ML estimates for materials that may not exist:

ML-DFT-r2SCAN run on amorphous Ni49La43P8 (remark: a learned potential made the glass) finished: mass density = 7.06 g/cm³